Estimated by a model fitted to DFT

With ML-estimated r²SCAN+rVV10, we obtain for Td-TaIrTe₄ (001) on a monoclinic NbAs₂ (001) substrate a separation work of 1.16 J/m2. Calculations on orthorhombic ZrPtGe (001) on a NaCl-type TbAs (100) substrate with ML-estimated r²SCAN+rVV10 yield a separation work of 1.87 J/m2. With ML-estimated r²SCAN+rVV10, we obtain for Fd-3m Si(100) on Pna21 CdP2(100) a separation work of 1.68 J/m2. Calculations on tetragonal TaTe₄ (100) on a tetragonal Mo₅Si₃ (110) substrate with ML-estimated r²SCAN+rVV10 yield a separation work of 2.19 J/m2.